Approximate values from a learned model for real and hypothetical materials (not calculations).

Formula	Symmetry	Functional	Direct absorption at 589 nm [per μm]
C22H20CaN6O10	P-1	ML-r2SCAN+rVV10 shifted to the HSE06 gap	0.0